Approximate values from a learned model for possibly hypothetical materials (not calculations).

Formula & Method & Remark & Hole barrier [eV] \\
\hline
CaBi2 on Si(111) & ML-r2SCAN with HSE06 band edges & this method failed a lab check & 0.61 \\
InAs(001)/Hf2Pd interface & ML-r2SCAN with HSE06 band edges & this method failed a lab check & 0.69 \\
Nb3Au2 on SiGe(001) & ML-r2SCAN with HSE06 band edges & this method failed a lab check & 0.43 \\
c-BN(001)/C49-TiSi2 interface & ML-r2SCAN with HSE06 band edges & this method failed a lab check & 2.80 \\